Estimates, from a fitted model

# ML-estimated high-frequency permittivity; ML-estimated formation enthalpy [eV/atom]
KGeAs: 8.9 -0.41
Rb2MgSn: 9.7 -0.29
GaZn0.06Ag2Co0.94F7: 2.38 -2.1
Te0.4Se0.6O2: 4.54 -0.9
TbMnTe3: 13.1 -1.0
In0.32Ga0.68N: 5.5 -0.49
NCl2: 3.34 0.18
SnW3O8: 6.3 -2.0